Estimates for ideal, clean interfaces

With ML-r2SCAN+rVV10, we obtain for cubic V₃Sn(110) grown on body-centered cubic Na(110) an interfacial work of separation of 1.22 J/m2. With ML-r2SCAN+rVV10, we obtain for fcc Cu(100) grown on tetragonal CuGaS₂(103) (remark: this method failed a lab check: work of separation) an interfacial work of separation of 1.75 J/m2. With ML-r2SCAN+rVV10, we obtain for I4/mmm HfH2(112) on Ibam V6Si5(010) an interfacial work of separation of 3.11 J/m2. With ML-r2SCAN+rVV10, we obtain for body-centered cubic Nb(100) grown on monoclinic MoO₂(010) an interfacial work of separation of 3.14 J/m2.